Surrogate-model predictions

I-4 Ni3P(110) on P63/mmc Os(10-11) was studied in estimated r2SCAN+rVV10, where its separation work equals 4.13 J/m^2.

Cu(111) on GaPO4(01−12) (berlinite structure) was studied in estimated r2SCAN+rVV10 (remark: this method failed a lab check: a work of adhesion's change between two substrates), where its ideal work of separation (W_sep) equals 0.88 J/m^2.

Within estimated r2SCAN+rVV10, the anatase-type TiO2(101)–CuAu(101) interface (remark: this method failed a lab check: a work of adhesion's change between two substrates) is found to have an ideal work of separation (W_sep) of 0.65 J/m^2.

Within estimated r2SCAN+rVV10, the 4H SiC(0001)A/cubic ZrO2(111) interface is found to have a separation work of 2.24 J/m^2.

the cubic TbHg(110)/tetragonal CdZnTe2(112) [zincblende (110)] interface was studied in estimated r2SCAN+rVV10 (remark: this method failed a lab check: work of separation), where its separation work equals 1.37 J/m^2.

Within estimated r2SCAN+rVV10, the orthorhombic Co2Si(101)/fcc Ag(110) interface is found to have a separation work of 2.7 J/m^2.

Within estimated r2SCAN+rVV10, the cubic Cs2PtCl6(110)/cubic K2PtCl6(100) interface is found to have a separation work of 0.15 J/m^2.

Within estimated r2SCAN+rVV10, the orthorhombic SrZrO3(010)/rhombohedral LiCoO2(10-14) interface is found to have a separation work of 2.07 J/m^2.